Predictions of a model fitted to DFT for possibly hypothetical materials (not calculations).

- SrPd2Sn2 in I4/mmm: ML-DFT-r2SCAN sunlight absorbed by an opaque piece 37 %
- tetragonal ScYRh2 in P4/mmm, no. 123: ML-DFT-r2SCAN sunlight absorbed by an opaque piece 40 %
- orthorhombic V5NiW6 in Immm, no. 71: ML-DFT-r2SCAN sunlight absorbed by an opaque piece 35 %
- tetragonal Ag5Au in P4/mmm, no. 123: ML-DFT-r2SCAN sunlight absorbed by an opaque piece 11 %